# A fitted model's guesses for real and hypothetical materials (not first-principles results)

ML-r²SCAN run on Rh2B in Pnnm, orthorhombic, boron–rhodium anti-site defect pair, charge: 0 finished: energy to exchange two nearby atoms = 4.72 eV
ML-r²SCAN run on Ru3Ta in P-6m2, hexagonal, ruthenium–tantalum anti-site defect pair, charge: 0 finished: energy to exchange two nearby atoms = -0.56 eV
ML-r²SCAN run on MoPtNiY2 in P4/mmm, tetragonal, nickel–platinum anti-site defect pair, charge: 0 finished: energy to exchange two nearby atoms = 0.51 eV
ML-r²SCAN+rVV10 run on Cs2P2S6 in Immm, Cs and P on each other's sites, charge: 0 finished: energy to exchange two nearby atoms = 4.22 eV
ML-r²SCAN run on CoHoC2 in Amm2, orthorhombic, cobalt–holmium anti-site defect pair, charge: 0 finished: energy to exchange two nearby atoms = 7.27 eV
ML-r²SCAN+rVV10 run on ZrHf2P6Se21 in Fddd, orthorhombic, phosphorus–selenium anti-site defect pair, charge: 0 finished: energy to exchange two nearby atoms = 2.51 eV
ML-r²SCAN run on CrPd3 in Pm-3m, Cr and Pd on each other's sites, charge: 0 finished: energy to exchange two nearby atoms = 0.42 eV
ML-r²SCAN run on Os2Pa in Fd-3m, cubic, protactinium–osmium anti-site defect pair, charge: 0 finished: energy to exchange two nearby atoms = 2.22 eV
ML-r²SCAN run on Mg3Ca3Sr in Cmmm, orthorhombic, magnesium–calcium anti-site defect pair, charge: 0 finished: energy to exchange two nearby atoms = 0.38 eV
ML-r²SCAN+rVV10 run on AlNa6As3 in P6_3/m, hexagonal, sodium–aluminum anti-site defect pair, charge: 0 finished: energy to exchange two nearby atoms = 1.71 eV
ML-r²SCAN run on YBiO3 in Pcca, orthorhombic, bismuth–yttrium anti-site defect pair, charge: 0 finished: energy to exchange two nearby atoms = 0.81 eV
ML-r²SCAN run on CoIrB3 in Cmcm, orthorhombic, cobalt–iridium anti-site defect pair, charge: 0 finished: energy to exchange two nearby atoms = 0.32 eV